Machine-learning estimates, not calculations

a cubic Ag (111)/orthorhombic BaCO3 (100) junction was studied in ML-estimated r2SCAN+rVV10 (remark: this method failed a lab check: work of separation), where its ideal work of separation (W_sep) equals 0.54 J/m². Pnma Pd3B(001) on C2/m Pt3Si(10-1) was studied in ML-estimated r2SCAN+rVV10, where its ideal work of separation (W_sep) equals 3.51 J/m². Within ML-estimated r2SCAN+rVV10, a tetragonal TiGa3 (112)/rhombohedral ZnPtF6 (01-12) junction (remark: this method failed a lab check: work of separation) is found to have an ideal work of separation (W_sep) of 1.46 J/m². I4/m Ti4O5(101) on Pnma SrY2O4(100) was studied in ML-estimated r2SCAN+rVV10 (remark: this method failed a lab check: work of separation), where its ideal work of separation (W_sep) equals 1.74 J/m². a hexagonal Ta2AlC (0001)/cubic PrN (100) junction was studied in ML-estimated r2SCAN+rVV10 (remark: this method failed a lab check: work of separation), where its ideal work of separation (W_sep) equals 2.59 J/m². an orthorhombic PtO2 (100)/tetragonal SnO2 (110) junction was studied in ML-estimated r2SCAN+rVV10, where its ideal work of separation (W_sep) equals 1.57 J/m². Within ML-estimated r2SCAN+rVV10, the interface between Zr (0001) and BeAl2O4 (100) (olivine type) (remark: this method failed a lab check: a work of adhesion's change between two substrates) is found to have a separation work of 2.29 J/m². a cubic LuMg (100)/cubic HfN (100) junction was studied in ML-estimated r2SCAN+rVV10, where its ideal work of separation (W_sep) equals 2.4 J/m². Within ML-estimated r2SCAN+rVV10, a cubic NbN (100)/cubic Li (100) junction is found to have an ideal work of separation (W_sep) of 1.65 J/m². Within ML-estimated r2SCAN+rVV10, a cubic Pd (100)/cubic AlAs (110) junction (remark: this method failed a lab check: work of separation) is found to have an ideal work of separation (W_sep) of 3.05 J/m². Within ML-estimated r2SCAN+rVV10, an orthorhombic Hf3AlN (021)/tetragonal Ti4O5 (100) junction is found to have an ideal work of separation (W_sep) of 2.66 J/m². a cubic Cr (100)/triclinic Nb2Se9 (001) junction was studied in ML-estimated r2SCAN+rVV10 (remark: this method failed a lab check: work of separation), where its ideal work of separation (W_sep) equals 2.58 J/m². Within ML-estimated r2SCAN+rVV10, an orthorhombic Ir2Si (001)/trigonal Sc2C (01-11) junction is found to have an ideal work of separation (W_sep) of 3.94 J/m². an orthorhombic Ta3N5 (110)/monoclinic BiO2 (100) junction was studied in ML-estimated r2SCAN+rVV10, where its ideal work of separation (W_sep) equals 1.11 J/m². the interface between CuAu (101) and Nb2O5 (110) (B-type pentoxide type) was studied in ML-estimated r2SCAN+rVV10 (remark: this method failed a lab check: a work of adhesion's change between two substrates), where its separation work equals 0.78 J/m². Within ML-estimated r2SCAN+rVV10, a tetragonal CuAl2 (101)/cubic Co (100) junction is found to have an ideal work of separation (W_sep) of 3.66 J/m². a cubic Mo (110)/cubic Cr (100) junction was studied in ML-estimated r2SCAN+rVV10, where its ideal work of separation (W_sep) equals 3.79 J/m². Fm-3m Co2MnSi(110) on I4/mmm In(101) was studied in ML-estimated r2SCAN+rVV10, where its ideal work of separation (W_sep) equals 2.18 J/m². Fm-3m ErSb(100) on Pnnm PtGe2(101) was studied in ML-estimated r2SCAN+rVV10, where its ideal work of separation (W_sep) equals 1.43 J/m². Within ML-estimated r2SCAN+rVV10, a hexagonal TiB2 (10-11)/cubic RuAl (111) junction is found to have an ideal work of separation (W_sep) of 4.41 J/m². Fm-3m ZrC(100) on Im-3m Ta(111) was studied in ML-estimated r2SCAN+rVV10, where its ideal work of separation (W_sep) equals 3.52 J/m². Within ML-estimated r2SCAN+rVV10, Pm-3m RuAl(110) on P4/nmm PbClF(001) (remark: this method failed a lab check: work of separation) is found to have an ideal work of separation (W_sep) of 0.76 J/m². Within ML-estimated r2SCAN+rVV10, an orthorhombic CuTe (001)/hexagonal Ti (0001) junction is found to have an ideal work of separation (W_sep) of 2.13 J/m². a cubic ZrIr3 (111)/hexagonal TaSi2 (0001) junction was studied in ML-estimated r2SCAN+rVV10, where its ideal work of separation (W_sep) equals 5.31 J/m². a tetragonal SrZnF4 (112)/cubic Na2O (111) junction was studied in ML-estimated r2SCAN+rVV10, where its ideal work of separation (W_sep) equals 0.59 J/m². Within ML-estimated r2SCAN+rVV10, Pm-3m CoGa(110) on Pm-3m ScRh3(111) is found to have an ideal work of separation (W_sep) of 3.65 J/m². Within ML-estimated r2SCAN+rVV10, Pm-3m RbHgF3(100) on F-43m InSb(110) is found to have an ideal work of separation (W_sep) of 1.38 J/m². a tetragonal Sr4As2O (001)/tetragonal WO3 (001) junction was studied in ML-estimated r2SCAN+rVV10, where its ideal work of separation (W_sep) equals 0.74 J/m². Ca(001) on ZrO2(101) (tetragonal zirconia structure) was studied in ML-estimated r2SCAN+rVV10 (remark: this method failed a lab check: a work of adhesion's change between two substrates), where its separation work equals 1.22 J/m². Within ML-estimated r2SCAN+rVV10, a hexagonal MoP (10-10)/cubic AgI (100) junction (remark: this method failed a lab check: work of separation) is found to have an ideal work of separation (W_sep) of 0.61 J/m². Within ML-estimated r2SCAN+rVV10, a cubic Nb3Sn (110)/cubic FeRh (110) junction is found to have an ideal work of separation (W_sep) of 4.41 J/m². a cubic Mg2Ge (110)/cubic ZnTe (110) junction was studied in ML-estimated r2SCAN+rVV10, where its ideal work of separation (W_sep) equals 1.35 J/m².